Properties predicted by machine learning for real and hypothetical materials

ML-r2SCAN+U run on Y2ZnHfO6 (#14) finished: me* = 0.9 m_0
ML-DFT-r2SCAN run on AgPbInF6 (#102) finished: me* = 1.4 m_0
ML-DFT-r2SCAN run on Sr3VO5 (I-42d) finished: me* = 5 m_0
ML-r2SCAN+rVV10 run on C7H5ClO2Os (#14) finished: me* = 5 m_0